compound & symmetry & case & functional & remark & result \\
\hline
TlFeO(CO₃) & P6₃ & (10-10) face, from the bulk band edges & ML-DFT-HSE06 & - & ionization energy 7.03 eV \\
Au8Zn2In & C2/m & - & ML-DFT-r2SCAN & - & formation energy -0.13 eV/atom \\
PtSi₃As₂ & P1 & O_As center, in the growth limit that most favours this defect & ML-r²SCAN with HSE06 band edges & further charges may be stable & formation energy with Fermi level in mid gap 2.50 eV \\
Ga₂SiTe₅ & I4/mmm & - & ML-DFT-HSE06 & - & estimated band gap 0.00 eV \\
LaGe contact on c-BN(001) & - & - & ML-DFT-r2SCAN & - & interface energy 2.93 J/m² \\
Si/Si0.46875Ge0.53125 on Si0.5Ge0.5(110) & - & - & ML-HSE06 + SOC & this method failed a lab check & electron barrier from the first layer into the second 0.32 eV \\
Ag₃Sn₁₁B₂Ir₆Os₄ & I-42m & - & ML-DFT-r2SCAN & - & estimated band gap 0.00 eV \\
(001) Sr₃OsN₃ surface & Cmcm & - & ML-DFT-r2SCAN & - & surface energy 0.69 J/m2 \\
(012) La₄Zr₃Sb₂O₁₁ surface & P-1 & - & ML-r²SCAN+rVV10 & - & surface energy 1.06 J/m2 \\
ZrOs contact on Ge(110) & - & - & ML-r²SCAN with HSE06 band edges & this method failed a lab check & electron barrier 0.42 eV \\
HfGe₂₆C₂₇ & F-43m & - & ML-r²SCANh & - & formation energy 0.14 eV/atom \\
NbPtSi on GaN(10-10) & - & - & ML-DFT-r2SCAN & - & interface energy 1.79 J/m² \\
Y₄W₅C₉ & P6₃/mmc & - & ML-DFT-r2SCAN & - & shear modulus 152 GPa \\
β-Ga₁.₇₅In₀.₂₅O₃/β-AlGa₀.₅In₀.₅O₃ heterostructure on a (−201) β-Al₀.₅Ga₁.₅O₃ substrate & - & - & an ML model of a dielectric-dependent hybrid + SOC & this method failed a lab check & hole barrier from the first layer into the second -0.09 eV \\
Cu₃ZnPd₂O₆ & Pmna & - & ML-DFT-r2SCAN & - & shear modulus 36.8 GPa \\
Ba2AlNbO6 & P63mc & - & ML-DFT-r2SCAN & without LO-TO splitting & highest zone-center phonon frequency 818 cm-1 \\
Al0.25Ga0.75N/ZnO on AlN(10−10) & - & - & ML-HSE06 + SOC & this method failed a lab check & electron barrier from the first layer into the second -0.71 eV \\
melt-quenched amorphous 31.2B₂O₃-61.1SiO₂-7.6Ta₂O₅ (mol%) & - & - & ML-r²SCAN with HSE06's shift & a learned potential made the glass; this method failed a lab check & estimated Tauc gap 5.85 eV \\
melt-quenched amorphous 81ZnO-19SnO₂ (mol%) & - & - & ML-DFT-r2SCAN & a learned potential made the glass & static dielectric constant 13.6 \\
BaLa₂ZnS₅ & I4/mcm & Ca_La center, in the growth limit that most favours this defect & ML-r²SCAN with HSE06 band edges & further charges may be stable & formation energy with Fermi level in mid gap 0.21 eV \\
CrGe₄ & Cmmm & - & ML-DFT-r2SCAN & - & estimated band gap 0.00 eV \\
amorphous SiO₂/HfO₂ interface modified by an oxide layer of 75 at.% B and 25 at.% Dy on a cation basis & - & - & ML-DFT-r2SCAN & a learned potential made the glass; this method failed a lab check; the HfO2 is largely crystalline & threshold shift -0.230 V \\
Pd₃Pb contact on ZnO(10-10) & - & - & ML-r²SCAN with HSE06 band edges & this method failed a lab check & electron barrier 0.26 eV \\
ZnAs2 & C2/c & (111) surface & ML-DFT-r2SCAN & - & ionization energy 4.80 eV \\